Machine-learning estimates, not calculations

With ML-HSE06, we obtain for the C_O-O_i complex in corundum (alumina) (remark: shallow levels aren't counted) an E(−/2−) - E_VBM of 5.37 eV. With ML-HSE06, we obtain for the Ga_Ti-N_i complex in anatase titanium dioxide (No. 141) (remark: shallow levels aren't counted) an E(−/2−) - E_VBM of 2.73 eV.